Estimated by a model fitted to DFT

1. CoB(210)/Hf2Te(001) junction: ML-r2SCAN+rVV10 work of separation 2.02 J/m²
2. ilmenite-type CaSnO3(0001)/Ca2SnO4(010) junction: ML-r2SCAN+rVV10 work of separation 1.41 J/m²
3. YCu5(11-21)/Nb4N5(100) junction: ML-r2SCAN+rVV10 work of separation 2.31 J/m²
4. P-3m1 MgBr2(0001) on Fm-3m Rb2Se(110): ML-r2SCAN+rVV10 work of separation 0.2 J/m²
5. P63mc CdSe(0001)A on R-3m Ge4As2Te7(0001): ML-r2SCAN+rVV10 work of separation 0.25 J/m²
6. P63/mmc Sm(0001) on Pm-3m TiTc(100): ML-r2SCAN+rVV10 work of separation 3.95 J/m²
7. InNbO4(110)/trigonal SiO2(10-10) junction: ML-r2SCAN+rVV10 work of separation 1.83 J/m²
8. Be(10-10)/TaS2(0001) junction: ML-r2SCAN+rVV10 work of separation 1.3 J/m²
9. Tc(10-11)/Cu(110) junction: ML-r2SCAN+rVV10 work of separation 3.93 J/m²
10. I-43d Y2C3(100) on Cmcm LaRh(010): ML-r2SCAN+rVV10 work of separation 1.41 J/m²
11. Fd-3m YNi2(111) on Fm-3m PrH2(111): ML-r2SCAN+rVV10 work of separation 1.96 J/m²
12. LaFeO3(100)/CaZrO3(001) junction: ML-r2SCAN+rVV10 work of separation 2.63 J/m²
13. In(101)/Ca2SiO4(010) junction: ML-r2SCAN+rVV10 (remark: this method failed a lab check: work of separation) work of separation 0.77 J/m²
14. Cu3Al(100)/CrSb(10-10) junction: ML-r2SCAN+rVV10 work of separation 1.72 J/m²
15. Rh(001) on N-ended Ta2N(0001) (ε-Fe2N structure): ML-r2SCAN+rVV10 (remark: this method has passed no lab check, and failed one on pairs that react) work of separation 3.39 J/m²
16. ScGe2(010)/Ag(111) junction: ML-r2SCAN+rVV10 work of separation 1.93 J/m²
17. Fm-3m Ca(100) on Pm-3m VIr3(111): ML-r2SCAN+rVV10 work of separation 2.74 J/m²
18. PdTe(0001)/YH2(111) junction: ML-r2SCAN+rVV10 work of separation 2.01 J/m²
19. FeAl6(100)/LaMg2(110) junction: ML-r2SCAN+rVV10 work of separation 2.43 J/m²
20. Ca(111)/Rb2PtS2(011) junction: ML-r2SCAN+rVV10 (remark: this method failed a lab check: work of separation) work of separation 0.6 J/m²
21. ScNbO4(110)/Ca2PI(10-14) junction: ML-r2SCAN+rVV10 work of separation 0.8 J/m²
22. LaRu2(100)/Bi2Se3O10(100) junction: ML-r2SCAN+rVV10 (remark: this method failed a lab check: work of separation) work of separation 4.71 J/m²
23. Pd(111)/TaO2(100) junction: ML-r2SCAN+rVV10 work of separation 2.14 J/m²
24. tetragonal YSi2(001)/CuInSe2(110) junction: ML-r2SCAN+rVV10 (remark: this method failed a lab check: work of separation) work of separation 0.85 J/m²
25. Ni(100)/Bi12GeO20(110) junction: ML-r2SCAN+rVV10 (remark: this method failed a lab check: work of separation) work of separation 1.36 J/m²
26. Nb4O5(100)/CrB(111) junction: ML-r2SCAN+rVV10 work of separation 3.54 J/m²
27. Ba3SnO(100)/Nb3B4(101) junction: ML-r2SCAN+rVV10 work of separation 2.21 J/m²
28. ZrSiSe(001)/ScPt(110) junction: ML-r2SCAN+rVV10 work of separation 1.13 J/m²
29. MgPd(111)/FeNi3(111) junction: ML-r2SCAN+rVV10 work of separation 3.2 J/m²
30. YPtSb(110)/Tl2PtCl6(100) junction: ML-r2SCAN+rVV10 work of separation 1.03 J/m²
31. V2B3(111)/TiAlN2(001) [rock salt (100)] junction: ML-r2SCAN+rVV10 work of separation 3.18 J/m²
32. Cu(100)/Ba2CaWO6(001) junction: ML-r2SCAN+rVV10 (remark: this method failed a lab check: work of separation) work of separation 0.97 J/m²